Properties predicted by machine learning for real and hypothetical materials

| Formula | Theory | Remark | Effective work function [eV] |
|---|---|---|---|
| Ba3Zr on top of amorphous alumina | ML-r²SCAN | a learned potential made the glass; this method failed a lab check | 3.27 |
| crystalline TaYN2 on top of amorphous alumina | ML-r²SCAN | a learned potential made the glass; this method failed a lab check | 3.88 |
| LuPt on amorphous HfO2 | ML-r²SCAN | a learned potential made the glass; this method failed a lab check | 3.53 |
| OsZr on amorphous HfO2 | ML-r²SCAN | a learned potential made the glass; this method failed a lab check | 3.60 |
| Si3Ni on top of amorphous zirconia | ML-r²SCAN | a learned potential made the glass; this method failed a lab check | 3.86 |
| RhNi on top of amorphous zirconia | ML-r²SCAN | a learned potential made the glass; this method failed a lab check | 4.60 |
| crystalline AlRu on amorphous HfSiO4 with 2 O/nm² between them | ML-r²SCAN | a learned potential made the glass; this method failed a lab check | 4.58 |
| crystalline Ir3Hf on top of amorphous hafnium silicate, with 2 O/nm² at the interface | ML-r²SCAN | a learned potential made the glass; this method failed a lab check | 4.91 |
| crystalline RuN on amorphous Al2O3 with 7 O/nm² between them | ML-r²SCAN | a learned potential made the glass; this method failed a lab check | 6.12 |
| Ru3Rh on top of amorphous hafnium silicate | ML-r²SCAN | a learned potential made the glass; this method failed a lab check | 4.70 |
| Re3Au on top of amorphous alumina | ML-r²SCAN | a learned potential made the glass; this method failed a lab check | 4.55 |
| crystalline Zr3Nb on amorphous HfO2 | ML-r²SCAN | a learned potential made the glass; this method failed a lab check | 3.59 |
| crystalline Ir3Ru on top of amorphous alumina, with 4.5 O/nm² at the interface | ML-r²SCAN | a learned potential made the glass; this method failed a lab check | 5.95 |
| TaSc on top of amorphous hafnium silicate | ML-r²SCAN | a learned potential made the glass; this method failed a lab check | 3.76 |
| Ag3Y on top of amorphous silica | ML-r²SCAN | a learned potential made the glass; this method failed a lab check | 3.60 |
| NbTa on top of amorphous hafnium oxide | ML-r²SCAN | a learned potential made the glass; this method failed a lab check | 3.74 |
| crystalline Mo3AlN4 on top of amorphous zirconia | ML-r²SCAN | a learned potential made the glass; this method failed a lab check | 3.73 |
| crystalline HfWN2 on top of amorphous alumina, with 7 O/nm² at the interface | ML-r²SCAN | a learned potential made the glass; this method failed a lab check | 5.10 |
| Ni3W on amorphous HfO2 | ML-r²SCAN | a learned potential made the glass; this method failed a lab check | 4.22 |
| largely disordered IrY on top of amorphous alumina, with 2 O/nm² at the interface | ML-r²SCAN | a learned potential made the glass; this method failed a lab check | 3.36 |
| largely disordered IrLu on top of amorphous hafnium oxide | ML-r²SCAN | a learned potential made the glass; this method failed a lab check | 3.60 |
| Al3Mo on top of amorphous zirconia | ML-r²SCAN | a learned potential made the glass; this method failed a lab check | 3.68 |
| crystalline AuMo on amorphous Al2O3 with 4.5 O/nm² between them | ML-r²SCAN | a learned potential made the glass; this method failed a lab check | 5.32 |
| Pb3Al on top of amorphous silica | ML-r²SCAN | a learned potential made the glass; this method failed a lab check | 3.95 |